Estimated by a model fitted to DFT

When rock-salt ThSe(100) covered by orthorhombic ScSi(111) is calculated with surrogate r2SCAN+rVV10, the work of separation W_sep is 1.5 J m-2.
We ran surrogate r2SCAN+rVV10 on hexagonal Ru(10-10) covered by orthorhombic Ru₅Si₃(010) and found that its work of separation W_sep is 4.8 J m-2.
When Pb(001) bonded to Ta₂O₅(100) (B-type pentoxide type) is calculated with surrogate r2SCAN+rVV10 (remark: this method failed a lab check: a work of adhesion's change between two substrates), the work of separation W_sep is 0.43 J m-2.
We ran surrogate r2SCAN+rVV10 on cubic In₂O₃(110) covered by α-V₂C(110) (remark: this method failed a lab check: work of separation) and found that its work of separation W_sep is 4.04 J m-2.
When F-43m YNiSb(110) on Pnma GeSe(001) is calculated with surrogate r2SCAN+rVV10, the work of separation W_sep is 1.42 J m-2.
We ran surrogate r2SCAN+rVV10 on Tl(0001) on Bi2O3(010) (bismite structure) (remark: this method failed a lab check: a work of adhesion's change between two substrates) and found that its work of separation W_sep is 0.48 J m-2.
When cubic Co₂MnSi(111) covered by cubic LuRh₂(111) is calculated with surrogate r2SCAN+rVV10, the work of separation W_sep is 4.2 J m-2.
We ran surrogate r2SCAN+rVV10 on Pnma Co2Si(101) on Fm-3m Pd(100) and found that its work of separation W_sep is 4.3 J m-2.